At the ML-r2SCAN+rVV10 with HSE06 band edges level, Fm-3m LiCl(100) on P4/nmm SnO(001) shows a valence offset (film less substrate) of -3.6 eV. At the ML-r2SCAN+rVV10 with HSE06 band edges level, CaO(100) covered by FeF2(110) shows a valence offset (film less substrate) of 0.9 eV. According to ML-r2SCAN+rVV10 with HSE06 band edges, cubic C(100) covered by RbF(100) has a valence offset (film less substrate) of -1.0 eV. According to ML-r2SCAN+rVV10 with HSE06 band edges, SrMg2Sb2(0001) covered by MgS(100) has a valence offset (film less substrate) of -2.2 eV. At the ML-r2SCAN+rVV10 with HSE06 band edges level, tetragonal BaTiO3(100) covered by TlAlF4(001) shows a valence offset (film less substrate) of -0.4 eV. At the ML-r2SCAN+rVV10 with HSE06 band edges level, tetragonal BaTiO3(110) covered by trigonal SiO2(10-10) shows a valence offset (film less substrate) of -1.5 eV. According to ML-r2SCAN+rVV10 with HSE06 band edges, CaWO4(101) covered by WSe2(0001) has a valence offset (film less substrate) of 1.8 eV. At the ML-r2SCAN+rVV10 with HSE06 band edges level, Ca2Ge(100) covered by Si(111), coincidence cell 3 shows a valence offset (film less substrate) of -0.3 eV. At the ML-r2SCAN+rVV10 with HSE06 band edges level, P-3m1 CaCd2As2(0001) on F-43m ZrCoBi(110) shows a valence offset (film less substrate) of 0.0 eV. According to ML-r2SCAN+rVV10 with HSE06 band edges, Bi2Se3O10(100) covered by BaB2Se6(001) has a valence offset (film less substrate) of 2.7 eV. At the ML-r2SCAN+rVV10 with HSE06 band edges level, SnSe(100) (Pnma) covered by AgAuF4(110) shows a valence offset (film less substrate) of -1.5 eV. According to ML-r2SCAN+rVV10 with HSE06 band edges, OsAs2(010) covered by AlN(11-20) has a valence offset (film less substrate) of -1.8 eV. At the ML-r2SCAN+rVV10 with HSE06 band edges level, Fm-3m BaO(100) on Pnma GeSe(001) shows a valence offset (film less substrate) of -1.2 eV. At the ML-r2SCAN+rVV10 with HSE06 band edges level, Ba2TiSi2O8(100) covered by BaGeF6(11-20) shows a valence offset (film less substrate) of -2.4 eV. According to ML-r2SCAN+rVV10 with HSE06 band edges, tetragonal GeO2(101) covered by cubic CsPbBr3(100) has a valence offset (film less substrate) of 2.9 eV. According to ML-r2SCAN+rVV10 with HSE06 band edges, Cu2ZnSnS4(001) covered by PbTe(100), coincidence cell 2 has a valence offset (film less substrate) of 0.2 eV.